ML estimates for known or invented materials

Calculations on Sn(100) on ThO2(111) (fluorite structure) with ML-r²SCAN+rVV10 with HSE06 band edges yield a Schottky barrier height for electrons of 2.48 eV.
With ML-r²SCAN+rVV10 with HSE06 band edges, we obtain for Cu(111) in contact with Sn-terminated orthorhombic perovskite-type CaSnO$_3$(010) a Schottky barrier height for electrons of 1.44 eV.
Calculations on Pt3Sn(111) on BaO(110) (rock salt structure) with ML-r²SCAN+rVV10 with HSE06 band edges yield a Schottky barrier height for electrons of 1.20 eV.
With ML-r²SCAN+rVV10 with HSE06 band edges, we obtain for Al(001) on LaInO3(001) (orthorhombic perovskite structure) a Schottky barrier height for electrons of 0.82 eV.